# Machine-learning estimates for materials that may not exist (not calculations)

We ran ML-r2SCAN on O8Rb3Ru2Tl (space group No. 164) and found that its electron effective mass is 7 m_0.
We ran ML-r2SCAN on V16N13 (space group I-43m) and found that its estimated E_gap is 0.0 eV.
We ran ML-r2SCAN on B2C8Cr2MnZn6 (space group No. 99) and found that its heat of formation is 0.2 eV/atom.
We ran ML-HSE06 + spin-orbit coupling on AlAsP (P content 43.75%)/CdMgS (Cd content 25%) on a (110) GaAs substrate (remark: this method failed a lab check) and found that its barrier height for holes going from AlAs0.5625P0.4375 to Cd0.25Mg0.75S is 1.8 eV.
When a-Sn0.39Zn0.37Hf0.18Ga0.06O1.6 is calculated with ML-r2SCAN with HSE06's shift (remark: a learned potential made the glass; this method failed a lab check), the estimated Tauc bandgap Eg is 2.9 eV.
We ran ML-r2SCAN with HSE06 band edges on calcium at the tin position in GeO4Sn (space group No. 65) (remark: further charges may be stable) and found that its (0/-1) acceptor level above the valence band is 0.8 eV.
We ran ML-r2SCAN+rVV10 on AlBeCuMgTe4 (space group No. 82) (temperature: 300) and found that its isotope-pure κph at T = 300 K, averaged over directions (BTE, r2SCAN) is 10 W m⁻¹ K⁻¹.
We ran ML-r2SCAN on NaO6SmTi2 (space group No. 6) and found that its isotope-pure κph at T = 300 K, averaged over directions (BTE, r2SCAN) is 3 W m⁻¹ K⁻¹.
When Ni3O12SrTi4 (space group No. 204) is calculated with ML-HSE06, the estimated E_gap is 3.2 eV.
When phosphorus at the oxygen position in M-erbium tantalate is calculated with ML-r2SCAN with HSE06 band edges (remark: further charges may be stable; 4f levels left out), the (+1/0) donor level above the valence band is 3.1 eV.
When selenium diffusion via vacancies in Se5V2 (space group No. 15) (ion charge: -2, path: the easiest) is calculated with ML-r2SCAN on a learned potential's paths, the migration barrier is 0.7 eV.
We ran ML-r2SCAN on a (10-12) slab of Ba3CaN6P2 (space group No. 164) (from the bulk band edges) and found that its IP is 2.5 eV.
When BiGaO3 (space group No. 62) is calculated with ML-r2SCAN, the electronic dielectric constant is 6.1.
When MnNi18Pt5RhTi3 (space group No. 160) is calculated with ML-r2SCAN, the bulk modulus K is 222 GPa.
When double perovskite CaO6Sr2W (space group No. 14) is calculated with ML-r2SCAN and r2SCAN+rVV10, the electronic dielectric constant is 4.0.
When a (1 1 0) slab of Cs3SnTe3 (space group No. 15) is calculated with ML-r2SCAN+rVV10, the IP is 3.5 eV.